Machine-learning estimates, not calculations

When an oxygen–nickel defect pair (O_N–Ni_i) in AlN is calculated with surrogate HSE06 (remark: shallow levels aren't counted), the transition level ε(0/+) measured from the VBM is 4.61 eV.

We ran ML-HSE06 on a boron–lutetium defect pair (B_Si–Lu_Si) in alpha-quartz SiO2 (remark: shallow levels aren't counted) and found that its acceptor ionization energy (−/0) is 2.24 eV.

When Mn on Zr's site next to Sc on Zr's site in monoclinic ZrO2 [P21/c] is calculated with ML-estimated HSE06 (remark: shallow levels aren't counted), the transition level ε(+/2+) measured from the VBM is 0.31 eV.

We ran ML-predicted HSE06 on a lutetium–sodium defect pair (Lu_Hf–Na_i) in HfO2 [No. 29] (remark: shallow levels aren't counted) and found that its transition level ε(0/+) measured from the VBM is 0.42 eV.

We ran ML-predicted HSE06 on a carbon–manganese defect pair (C_Al–Mn_i) in sapphire (Al2O3) (remark: shallow levels aren't counted) and found that its transition level ε(2−/−) measured from the VBM is 5.7 eV.

When an iron–iron defect pair (Fe_Hf–Fe_Hf) in HfZrO4 [No. 7] (alloy in an ordered configuration) is calculated with surrogate HSE06 (remark: shallow levels aren't counted), the acceptor ionization energy (−/0) is 1.11 eV.

When Ca on Ga's site next to Hf on Ga's site in wurtzite GaN [P63mc] is calculated with estimated HSE06 (remark: shallow levels aren't counted), the transition level ε(0/+) measured from the VBM is 0.15 eV.

When an arsenic–vacancy defect pair (As_O–V_O) in β-Ga2O3 is calculated with surrogate HSE06 (remark: shallow levels aren't counted), the transition level ε(+/3+) measured from the VBM is 1.71 eV.